Surrogate-model predictions

Crystal, Space group, System, Method, Remark, Result
zinc-blende TeZn, -, interstitial F atom adjacent to Mg incorporated on the Zn sublattice, ML-HSE06, shallow levels aren't counted, trap level E_t − E_v (−/+) 0.18 eV
monoclinic HfO2, P21/c, interstitial Ni atom adjacent to an interstitial Cu atom, ML-HSE06, shallow levels aren't counted, trap level E_t − E_v (3+/4+) 1.68 eV